# Predictions of a model fitted to DFT for materials that may not exist (not simulated directly)

Crystal, Symmetry, Theory, Result
Ba2(SO4)3, C2/c, ML-r2SCAN+U, mass density 3.58 g/cm³
cubic Zr2Zn3Si2Se5, "F-43m, #216", ML-r2SCAN+rVV10, zero-point vibrational energy 32.7 meV per atom